Rough figures, taken from calculations and perturbed at random

According to approximate HSE06, Lu on the Hf sublattice as a nearest neighbour of substitutional S on the O site in monoclinic HfO2 (remark: the host may rearrange around Lu_Hf–S_O(+5); Lu_Hf–S_O(+5) may not be converged; a level of Lu_Hf–S_O may be missing) has a transition level above valence band (+5/+3) of 0.64 eV.
According to approximate HSE06, a nearest-neighbor pair of a vacancy on the N site and C substituting for N in wurtzite AlN in P63mc has a ε(+1/0) above the valence band maximum of 1.62 eV.
According to approximate HSE06, the 1NN complex of a single N atom replacing O with a single Ge atom replacing Al in α-Al2O3 has a thermodynamic charge transition level (+1/0) from the valence band of 1.58 eV.
At the approximate HSE06 level, a S atom occupying a C site beside S on the C site in 4H-SiC (remark: S_C–S_C(+4) may not be converged) shows a +4/+3 level, VBM-referenced of 1.69 eV.
At the approximate HSE06 level, a complex of Mn substituting for Ga and a Li atom at an interstitial site in wurtzite GaN in P63mc shows a +2/+1 level, VBM-referenced of 0.26 eV.
At the approximate HSE06 level, an extra Si atom between lattice sites and Sn substituting for Si on neighbouring sites in silicon shows a E(0/-1) − E_VBM of 0.57 eV.